Predictions of a model fitted to DFT for materials that may not exist (not calculations)

According to ML-r²SCAN+rVV10, a neutral Ba vacancy defect (Vac_Ba) in Rb2Ba4Sn7Sb2O24 [P-1, #2] (Ba-rich) has a defect formation energy of 10.58 eV. At the ML-r²SCAN+rVV10 level, amorphous Ga11Se31Te58 (remark: a learned potential made the glass) shows a formation energy of -0.07 eV/atom. At the ML-r²SCAN with HSE06's shift level, amorphous W60Co20Si20 oxynitride with 7% N (remark: a learned potential made the glass; this method failed a lab check) shows an estimated Tauc gap of 3.96 eV. At the ML-r²SCAN+rVV10 with HSE06 band edges level, 1L WSi2N4 supported on Au(111) (remark: this method failed a lab check) shows an electron barrier of 1.56 eV. At the ML-r²SCAN+rVV10 with HSE06 band edges level, the orthorhombic perovskite-structured NaTaO3(001)/Pt(001) interface shows an electron barrier of 0.96 eV. According to ML-r²SCAN with hybrid band edges, amorphous Y0.8Tm0.2O1.09N0.27 on GaN (remark: a learned potential made the glass; this method failed a lab check; 4f levels left out) has an electron barrier of 1.03 eV. According to ML-DFT (r2SCAN), the (001) surface of Cu4Te5S [Pmmn] has a work function of 5.03 eV. At the ML-r²SCAN+rVV10 level, the cubic FeSi(110)/orthorhombic CaZrO3(100) interface (remark: this method failed a lab check) shows a work of separation of 1.66 J/m².